Every entry in this file is a machine-learned estimate of what the listed functional would return, not a calculated or measured result. Some random noise has been added.

Here the bulk-to-interface transfer energy (dopant energy at the best interface site minus that in the semiconductor) for the Al/Si(111) interface with P substituting for Si (remark: an idealized interface) is given by ML-r2SCAN as -0.97 eV.
The neutral-pair binding energy for a complex of W on the Ge sublattice and substitutional Sr on the Si site at nearest-neighbour separation in SiGe, ordered as zinc blende (the real alloy is random), according to ML-HSE06, is 2.1 eV.
For a substitutional Be atom next to one Mn atom in an interstitial position in silicon, the pair stabilization energy (energy saved by combining two neutral defects into a neutral complex) expected from ML-HSE06 is 2.3 eV.
For an interstitial Ta atom at the junction of amorphous Y2Zr2O7 and Si3Ge(001) (remark: an idealized interface; a learned potential made the glass), the interface segregation energy (referenced to the dopant inside the semiconductor, negative if the best interface site attracts it) expected from ML-r2SCAN is -0.2 eV.
[ML-r2SCAN] The segregation energy (final minus initial energy as the dopant leaves the semiconductor interior for the best interface site) for a single Al atom replacing Ge at the YSi (CrB type)/Ge(110) interface (remark: an idealized interface) is about -0.6 eV.
ML-r2SCAN interfacial segregation energy (energy at the preferred interface site, taking the semiconductor interior as zero) for an interstitial Nb atom in the interfacial region of LaGe/Si(110) (remark: an idealized interface): about -2.3 eV.
If ML-HSE06 is used for an added Na atom on top of the layer directly beside the N_S substitutional defect in monolayer MoS2, the resulting binding energy (separated minus paired, all defects neutral) is about 2.3 eV.
As for the nearest-neighbour pair of the Nb-on-Ge substitution and the Ag interstitial in SiGe, ordered as zinc blende (the real alloy is random), the binding energy (energy released when two neutral defects form a neutral pair) with ML-HSE06 comes out at 2.1 eV.
